Task: estimate the ML-r2SCAN+U result for Ba4SrIr2O9 (P321).
Answer: compression modulus 96 GPa

Task: estimate the ML-hybrid DFT (HSE06) result for HfMg2ZrMo2O12 (P2_1/c).
Answer: optical permittivity ε_opt 4.39

Q: What does ML-hybrid DFT (HSE06) give for Cl on S's site in Rb3Bi3ZrS8 (R-3m) (remark: further charges may be stable)?
A: The (1+/0) charge transition level above the VBM is 2.22 eV.

Q: What does ML-DFT (r2SCAN) give for a neutral Pd vacancy in Y5Pd2In4 (Pbam) (Pd-rich)?
A: The formation energy is 2.11 eV.

Q: What does ML-DFT (r2SCAN) give for a neutral vacancy on the Sc sublattice in ScZrN2 (I4_1/amd) (μ_Sc at the Sc-rich limit)?
A: The formation energy is 4.25 eV.

Q: What does ML-r2SCAN with HSE06 band edges give for ZrIr2 deposited on GaP(110) (remark: this method failed a lab check)?
A: The Schottky barrier height for electrons is 1.03 eV.

Q: What does ML-HSEsol give for Be2AlZn2SbSeS3 (P-1) (remark: without LO-TO splitting)?
A: The top zone-centre optical mode is 592 1/cm.

Task: estimate the ML-r2SCAN+rVV10 result for Ru(0001) on Ru-ended RuSi(111) (caesium chloride structure) (remark: this method failed a lab check).
Answer: work of separation (WoS) 4.26 J/m^2